Estimates for ideal, clean interfaces

surrogate r²SCAN+rVV10 run on Pnma ScAlO3(001) on R-3c IrF3(01-12) finished: work of separation = 2.2 J/m²
surrogate r²SCAN+rVV10 run on LiBr (100)/Cu2ZnGeSe4 (001) finished: work of separation = 0.5 J/m²
surrogate r²SCAN+rVV10 run on Cd (0001)/KNdTe2 (10-11) (remark: this method failed a lab check: work of separation) finished: work of separation = 0.4 J/m²
surrogate r²SCAN+rVV10 run on HfB2 (0001)/IrF3 (01-12) (remark: this method failed a lab check: work of separation) finished: work of separation = 3.8 J/m²
surrogate r²SCAN+rVV10 run on NbTe4 (110)/HfSiO4 (101) (remark: this method failed a lab check: work of separation) finished: work of separation = 0.5 J/m²
surrogate r²SCAN+rVV10 run on Ti2GaC (0001)/KO (111) (remark: this method failed a lab check: work of separation) finished: work of separation = 0.5 J/m²
surrogate r²SCAN+rVV10 run on LaS (100)/La2BiO2 (101) finished: work of separation = 1.2 J/m²
surrogate r²SCAN+rVV10 run on Pm-3m FeNi3(110) on Pnma LaLuO3(100) (remark: this method failed a lab check: work of separation) finished: work of separation = 2.2 J/m²
surrogate r²SCAN+rVV10 run on AuSn (0001)/Cu2O (111) (remark: this method failed a lab check: work of separation) finished: work of separation = 1.4 J/m²
surrogate r²SCAN+rVV10 run on TaC (100)/B6As (10-11) (remark: this method failed a lab check: work of separation) finished: work of separation = 1.6 J/m²
surrogate r²SCAN+rVV10 run on Cs2TeCl6 (110)/GeAsSe (001) finished: work of separation = 0.2 J/m²
surrogate r²SCAN+rVV10 run on NbFeSb (110)/Lu2Sn2O7 (110) finished: work of separation = 1.5 J/m²
surrogate r²SCAN+rVV10 run on ScPt3 (111)/SrNb4O6 (001) finished: work of separation = 1.8 J/m²
surrogate r²SCAN+rVV10 run on HfW2 (110)/Cd (0001) finished: work of separation = 2.7 J/m²
surrogate r²SCAN+rVV10 run on Sr(111) on Sr-ended SrVO3(001) (cubic perovskite structure) (remark: this method has passed no lab check, and failed one on pairs that react) finished: work of separation = 0.8 J/m²
surrogate r²SCAN+rVV10 run on Pnma Cr3C2(001) on Cmcm BaPd(010) finished: work of separation = 1.4 J/m²